A fitted model's guesses for materials that may not exist (not first-principles results):

With ML-r²SCAN with HSE06 band edges, we obtain for Ta5Si3 on β-Ga2O3(001) (remark: this method failed a lab check) a φBn of 0.28 eV.
With ML-r2SCAN, we obtain for a dilute Au dopant in α-chromium a ΔH_sol (elemental solute reference) of 1.01 eV.